Machine-learning estimates, not calculations

Task: estimate the ML-estimated HSE06 result for a nearest-neighbor pair of S substituting for Si and Pd at a Si site in silicon (remark: shallow levels aren't counted).
Answer: ε(+2/+1) referenced to the valence band edge 0.24 eV

Task: estimate the ML-HSE06 result for As occupying one La site directly beside the Ti-on-Al substitution in rhombohedral LaAlO3 (R-3c).
Answer: binding energy of the -4 complex 0.53 eV

Q: What does ML-predicted HSE06 give for the nearest-neighbour configuration of C at a site normally held by O and Fe at a site normally held by Hf in monoclinic HfO2?
A: The binding energy (positive if they attract) (C_O(+6) + Fe_Hf(-1) → C_O–Fe_Hf(+5)) is 2.2 eV.

Q: What does estimated r2SCAN give for Hf migration by the vacancy mechanism in CaF2 (Fm-3m) (fluorite-type, on Ca's site, paired with a vacancy of Ca, charge -2)?
A: The hopping barrier for long-range diffusion is 2.42 eV.

Task: estimate the ML-HSE06 result for the first-neighbour pair formed by Te on the Si sublattice and As occupying one Si site in 4H-SiC.
Answer: binding energy for all-neutral constituents 0.21 eV

Q: What does ML-HSE06 give for the Li_Al-N_O pair in θ-Al2O3?
A: The binding energy (positive if they attract) (Li_Al(+1) + N_O(+2) → Li_Al–N_O(+3)) is 4.58 eV.

Task: estimate the estimated r2SCAN result for Al on the Si site paired with a Si vacancy in NiSi (orthorhombic).
Answer: activation energy for migration 1.57 eV

Task: estimate the surrogate HSE06 result for one K atom in place of a host Hf atom paired with W substituting for Hf at nearest-neighbour distance in HfZrO4 (Pc) (an ordered alloy).
Answer: fixed-charge binding energy (q = -6) -0.89 eV

Q: What does ML-estimated HSE06 give for the nearest-neighbour configuration of Nb substituting for B and Na occupying one B site in hexagonal BN?
A: The fixed-charge binding energy (q = 0) is 3.42 eV.

Q: What does ML-HSE06 give for interstitial Cr diffusion in ZrO2 (P42/nmc) (tetragonal, charge +3)?
A: The hopping barrier for long-range diffusion is 2.4 eV.

Task: estimate the surrogate HSE06 result for Re on Al's site next to Ti on Al's site in wurtzite AlN.
Answer: binding energy (positive if they attract) (Re_Al(-1) + Ti_Al(-1) → Re_Al–Ti_Al(-2)) 0.31 eV

Task: estimate the ML-estimated HSE06 result for Nb on Ga's site next to P on N's site in wurtzite GaN.
Answer: binding energy, neutral complex from neutral partners 0.34 eV

Task: estimate the ML-predicted r2SCAN result for vacancy-assisted La on Ga sites (with V_Ga) carrying total charge -3 in β-Ga2O3.
Answer: migration barrier 2.39 eV

Q: What does surrogate HSE06 give for Pt migration by the interstitial mechanism in ZrSiO4 (I41/amd) (zircon-type, charge +2)?
A: The rate-limiting migration barrier is 1.09 eV.

Q: What does ML-estimated HSE06 give for the Sc interstitial [+3] in BeO (wurtzite)?
A: The diffusion barrier is 2.03 eV.

Q: What does ML-estimated HSE06 give for substitutional Mg on the Zn site paired with a single Fe interstitial at nearest-neighbour distance in wurtzite ZnO (remark: shallow levels aren't counted)?
A: The transition level above valence band (+2/+1) is 1.31 eV.

Q: What does ML-estimated HSE06 give for a complex of Al on the In site and Al replacing an In atom in InGaZnO4 (P2/m) (an ordered alloy)?
A: The binding energy (positive if they attract) (between neutral defects) is -0.11 eV.

Task: estimate the estimated HSE06 result for tin at a gallium site beside cadmium in place of one gallium atom in zinc-blende GaAs.
Answer: binding energy (positive if they attract) (Cd_Ga(-1) + Sn_Ga(+1) → Cd_Ga–Sn_Ga(0)) 0.27 eV

Task: estimate the estimated HSE06 result for the Cu_i-H_i complex in quartz (SiO2) (P3221) (remark: shallow levels aren't counted).
Answer: transition level above valence band (+2/0) 3.42 eV

Q: What does surrogate HSE06 give for the Hf_Si-C_i complex in β-Si3N4 (P63/m) (remark: shallow levels aren't counted)?
A: The location of ε(+1/0) above the valence band edge is 2.03 eV.

Q: What does ML-estimated HSE06 give for a nearest-neighbor pair of Zn on the La site and N in place of one O atom in hexagonal La2O3 (P-3m1) (remark: shallow levels aren't counted)?
A: The depth of the +3/+2 level below the CBM is 3.34 eV.

Task: estimate the estimated HSE06 result for I on Sb's site next to a vacancy of Ga in zinc-blende GaSb (F-43m).
Answer: charge-neutral pair binding energy 2.58 eV

Task: estimate the ML-predicted HSE06 result for a nearest-neighbor pair of Ti replacing an In atom and Ta replacing an In atom in cubic In2O3.
Answer: binding energy (Fermi level at the host's own trapped hole's level) -0.51 eV

Task: estimate the estimated HSE06 result for Ge on In's site next to a vacancy of In in zinc-blende InP (remark: shallow levels aren't counted).
Answer: position of the 0/-1 level above the VBM 0.43 eV